Estimates for ideal, clean interfaces

Q: What does surrogate r²SCAN+rVV10 give for Sn(100) on B-ended W2B(001) (CuAl2 structure) (remark: this method has passed no lab check, and failed one on pairs that react)?
A: The work of separation is 1.73 J/m².

Task: estimate the surrogate r²SCAN+rVV10 result for trigonal CuScS2(11-20) with a tetragonal AgGaSe2(101) overlayer.
Answer: work of separation 0.7 J/m²

Task: estimate the surrogate r²SCAN+rVV10 result for cubic GaP(110) with a tetragonal YSi2(103) overlayer (remark: this method failed a lab check: work of separation).
Answer: work of separation 0.98 J/m²

Task: estimate the surrogate r²SCAN+rVV10 result for face-centered cubic Al(111) with a cubic YMg(100) overlayer.
Answer: work of separation 2.41 J/m²

Q: What does surrogate r²SCAN+rVV10 give for cubic MgS(100) with a chalcopyrite CuBS2(101) overlayer?
A: The work of separation is 0.6 J/m².

Q: What does surrogate r²SCAN+rVV10 give for tetragonal Ag2BaGeS4(110) with a tetragonal CdAs2(100) overlayer?
A: The work of separation is 0.83 J/m².

Task: estimate the surrogate r²SCAN+rVV10 result for orthorhombic VB(010) with an orthorhombic ScSi(111) overlayer.
Answer: work of separation 3.64 J/m²

Task: estimate the surrogate r²SCAN+rVV10 result for I4/mcm BaTe2(112) on Fm-3m CaO(100).
Answer: work of separation 0.48 J/m²

Q: What does surrogate r²SCAN+rVV10 give for cubic AuZn(111) with a face-centered cubic Pt(100) overlayer?
A: The work of separation is 3.73 J/m².

Task: estimate the surrogate r²SCAN+rVV10 result for trigonal SrZn2P2(0001) with a tetragonal YB4(100) overlayer (remark: this method failed a lab check: work of separation).
Answer: work of separation 2.11 J/m²

Q: What does surrogate r²SCAN+rVV10 give for Zr(0001)/wurtzite-type BeO(11−20) (remark: this method failed a lab check: a work of adhesion's change between two substrates)?
A: The work of separation is 1.32 J/m².

Q: What does surrogate r²SCAN+rVV10 give for NaCl-type InTe(111) with a hexagonal FeSn(0001) overlayer?
A: The work of separation is 1.24 J/m².

Task: estimate the surrogate r²SCAN+rVV10 result for Pnma Cr3C2(101) on Pm-3m YPt3(100).
Answer: work of separation 4.28 J/m²

Q: What does surrogate r²SCAN+rVV10 give for tetragonal Sr4P2O(001) with a cubic ZrC(100) overlayer (remark: this method failed a lab check: work of separation)?
A: The work of separation is 0.81 J/m².

Task: estimate the surrogate r²SCAN+rVV10 result for tetragonal CoGa3(100) with a cubic TbHg(111) overlayer.
Answer: work of separation 2.62 J/m²

Q: What does surrogate r²SCAN+rVV10 give for tetragonal TaP(001) with a cubic LaPb3(110) overlayer?
A: The work of separation is 2.82 J/m².

Task: estimate the surrogate r²SCAN+rVV10 result for W(110) on Si-ended V3Si(111) (A15 structure) (remark: this method has passed no lab check, and failed one on pairs that react).
Answer: work of separation 4.68 J/m²

Task: estimate the surrogate r²SCAN+rVV10 result for Rh(111)/β-NaFeO2-type MgSiN2(100) (remark: this method failed its lab check).
Answer: work of separation 2.61 J/m²

Q: What does surrogate r²SCAN+rVV10 give for orthorhombic NbB(010) with an orthorhombic AuSn4(010) overlayer?
A: The work of separation is 3.19 J/m².

Task: estimate the surrogate r²SCAN+rVV10 result for orthorhombic Y3Ge5(011) with an orthorhombic PdGe(011) overlayer.
Answer: work of separation 1.73 J/m²

Q: What does surrogate r²SCAN+rVV10 give for P63mc Ru7B3(0001) on Immm Nb3B4(001)?
A: The work of separation is 5.33 J/m².

Task: estimate the surrogate r²SCAN+rVV10 result for Fm-3m PrN(100) on Fm-3m CoO(100).
Answer: work of separation 1.11 J/m²

Q: What does surrogate r²SCAN+rVV10 give for hexagonal close-packed Os(10-10) with a tetragonal Hf3Ge(100) overlayer?
A: The work of separation is 5.15 J/m².

Task: estimate the surrogate r²SCAN+rVV10 result for hexagonal BaAgSb(0001) with a hexagonal Tm(0001) overlayer (remark: this method failed a lab check: work of separation).
Answer: work of separation 1.02 J/m²